Rough figures, taken from calculations and perturbed at random

formula & case & theory & result \\
\hline
monoclinic hafnium(IV) oxide & tin-lutetium pair (Sn_{Hf}–Lu_{Hf}) & approximate HSE06 hybrid DFT & E(-/3-) - E_VBM 4.82 eV \\
aluminium nitride & vacancy-zirconium pair (V_{N}–Zr_{Al}) & approximate HSE06 hybrid DFT & E(0/-) - E_VBM 4.34 eV \\